compound & space group & system & functional & remark & result \\
\hline
cubic lithium gadolinium nitride (Li3GdN2) & Ia-3 & - & ML-r²SCAN+rVV10 & - & formation energy per atom -0.9 eV per atom \\
a-SiO2/(Ba,Zr)O_x/a-HfO2 (Ba:Zr = 75:25 in the interlayer) & - & - & ML-r²SCAN & a learned potential made the glass; this method failed a lab check; the HfO2 is largely crystalline & V_t shift -1.13 V \\
tetragonal SrNiBi3AsPd3Se3 & P4/mmm & - & ML-r²SCAN & - & bulk modulus B 73 GPa \\
Al0.125Ga0.875As0.5625Sb0.4375/Al0.625Ga0.375As0.625Sb0.375 heterojunction, strained to InP (001) & - & - & ML-HSE06+SOC & this method failed a lab check & conduction band step from the first layer to the second layer 0.4 eV \\
ML h-BN/VSe2 interface & - & - & ML-r²SCAN+rVV10 with HSE06 band edges & this method failed a lab check & Φ_Bn 3.9 eV \\
tetragonal zinc thiogallate & I-4 & - & ML-r²SCAN & - & m_h* 1.1 m₀ \\
orthorhombic NbO(AsO4) & P212121 & - & ML-r²SCAN & - & static relative permittivity 16 \\
Sr3Ti2In3Ni3Pt16 & P31m & - & ML-r²SCAN & - & bulk modulus B 148 GPa \\
rhombohedral CuAlO2(11-20)/MgS(100) heterojunction, fit 2 & - & - & ML-r²SCAN+rVV10 with HSE06 band edges & - & valence band step from the substrate to the film 0.3 eV \\
CuRhO2(10-14)/Rb2S(110) heterojunction & - & - & ML-r²SCAN+rVV10 with HSE06 band edges & - & valence band step from the substrate to the film 0.4 eV \\
a-B0.61Al0.39OxNy (N/(N+O) = 0.38) & - & - & ML-r²SCAN with HSE06's shift & a learned potential made the glass; this method failed a lab check & predicted optical band gap (Tauc) 5.1 eV \\
K5LiAs2 & P63/mmc & Au on As's site & ML-DD-RSH-CAM & further charges may be stable & trap level E_t − E_v (0/-) 1.6 eV \\
orthorhombic strontium samarium silver sulfide (Sr7SmAg15S16) & Pnnm & (110) surface, from the bulk band edges & ML-r²SCAN & 4f levels left out & E_vac − E_VBM 5.2 eV \\
amorphous Al61Ta21Ti12Si6 oxide & - & - & an ML model of a learned potential & - & density 4.3 g cm⁻³ \\
orthorhombic Be4Al13AsP16S21 & Fmm2 & - & ML-r²SCAN+rVV10 & - & effective mass of electrons 0.8 m₀ \\
amorphous Sn81Mg9In6Ga4 oxide & - & - & ML-r²SCAN & a learned potential made the glass & ε(0) 14 \\
a-MgO-SiO2 (28 mol% SiO2, balance MgO) & - & - & an ML model of a learned potential & - & density 2.8 g cm⁻³ \\
monoclinic K3Ta2Ge3AsO15 & Pm & - & ML-HSE06 & - & predicted energy band gap 4.8 eV \\
MnRuRhAl & P4/mmm & - & ML-r²SCAN & - & plasma frequency ω_p 3.9 eV \\
monoclinic cobalt zinc antimonide (Co2Zn3Sb4) & C2/m & (010) surface & ML-r²SCAN & - & WF 4.5 eV \\
monoclinic Ba2GeS5(110) surface & Cm & - & ML-r²SCAN+rVV10 & - & E_vac − E_VBM 4.9 eV \\
Ba0.5Sr0.5ZrO3/Y0.5Bi0.5Al0.25Lu0.75O3 heterojunction, strained to NdGaO3 (001) & - & - & an ML model of a dielectric-dependent hybrid+SOC & this method failed a lab check & valence band step from the second layer to the first layer -1.6 eV \\
Au in Al at 400 K & - & - & ML-r²SCAN & - & free energy change per solute atom on segregation from the bulk to grain boundaries -0.5 eV \\
Fm-3m HoN(100) on Fm-3m Cu(100), fit 2 & - & - & ML-r²SCAN+rVV10 & this method failed a lab check & W_sep 1.7 J/m² \\
TbAs(100)/SrAgP(10-14), fit 2 & - & - & ML-r²SCAN+rVV10 with HSE06 band edges & this method failed a lab check; 4f levels left out & Φ_Bn 1.0 eV \\
ML arsenene/CoSi2(110) interface & - & - & ML-r²SCAN+rVV10 with HSE06 band edges & this method failed a lab check & Φ_Bn 0.7 eV \\
trigonal Sb4GeTe7 & P-3m1 & - & ML-r²SCAN & - & high-frequency dielectric constant ε_∞ (r2SCAN) 32 \\
a-Al2O3-SiO2-K2O (39.3 mol% Al2O3 and 8.9 mol% K2O, balance SiO2) & - & - & ML-r²SCAN & a learned potential made the glass & ε(0) 6.2 \\
Cu16MnFe7Sn8Se32 & I-42m & - & ML-r²SCANh & - & static relative permittivity 12 \\
a-Hf0.7Sc0.3O1.13N0.48–3C-SiC interface & - & - & ML-r²SCAN with hybrid band edges & a learned potential made the glass; this method failed a lab check & conduction-band offset ΔE_c (barrier for electrons) 1.8 eV \\
trigonal bismuth indium telluride (Bi2InTe3) & P-3m1 & - & ML-r²SCAN+rVV10 & - & bulk modulus B 36 GPa \\
monoclinic thorium chromium selenide (Th2CrSe2) & P2/c & - & ML-r²SCAN+rVV10 & - & formation energy per atom -1.3 eV per atom \\